Estimates from a network trained on simulations for possibly hypothetical materials (not first-principles results):

Q: What does ML-HSE06 with spin–orbit coupling give for the GaAs–SiGe (68.75% Ge) heterointerface on a (001) Si$_{0.75}$Ge$_{0.25}$ substrate (remark: this method failed a lab check)?
A: The hole barrier from the first layer into the second is -0.24 eV.

Task: estimate the ML-HSE06 with spin–orbit coupling result for the Al$_{0.1875}$Ga$_{0.8125}$As$_{0.75}$Sb$_{0.25}$–GaAsP (50% P) heterointerface on a (110) GaAs substrate (remark: this method failed a lab check).
Answer: hole barrier from the first layer into the second 0.48 eV

Task: estimate the ML-HSE06 with spin–orbit coupling result for the InGaAs (93.75% In)–InAlP (81.25% In) heterointerface on a (001) InP substrate (remark: this method failed a lab check).
Answer: hole barrier from the first layer into the second 0.61 eV

Task: estimate the ML-HSE06 with spin–orbit coupling result for the GaPSb (62.5% Sb)–AlAsP (31.25% P) heterointerface on a (001) InP substrate (remark: this method failed a lab check).
Answer: hole barrier from the first layer into the second 0.88 eV